Output of a DFT surrogate for possibly hypothetical materials (not simulated directly):

At the ML-HSE06 level, a Cu antisite on the Ga site (Cu_Ga) in CuZn2GaS4 (I-4) (remark: further charges may be stable) shows a (+1/0) charge transition level above the VBM of 0.01 eV.
At the ML-r2SCAN+rVV10 level, P42/mnm MgF2(100) on Im-3m Ta(110) (remark: this method failed a lab check) shows a work of separation W_sep of 1.19 J m⁻².
At the ML-HSE06 level, C6H8AuN3 (C2/m) shows an estimated energy gap of 3.36 eV.
At the ML model of the study of a defect (r2SCAN, against HSE06's band edges, with one trapped carrier's self-interaction removed) level, a Cu interstitial (Cu_i) in Mg3Al2N4 (C2/c) (remark: further charges may be stable) shows a defect formation energy (DFE) with EF at the center of the band gap, under defect-favoring growth conditions of 2.70 eV.
According to ML-r2SCAN+rVV10, the 1L phosphorene/Rh(100) interface has an energy per unit area to separate the interface into unrelaxed slabs of 4.76 J m⁻².
At the ML-r²SCAN level, AuTeO4 (P21/c) shows a shear modulus of elasticity of 62 GPa.
At the ML-r²SCAN level, an amorphous SiO2/HfO2 stack with an oxide layer whose cations are 50% dysprosium and 50% vanadium (remark: a learned potential made the glass; this method failed a lab check; the HfO2 is largely crystalline) shows a gate threshold voltage shift of -0.222 V.
At the ML-r2SCAN+rVV10 level, Ge63Sb22W15 glass (remark: a learned potential made the glass) shows a Young modulus of 71 GPa.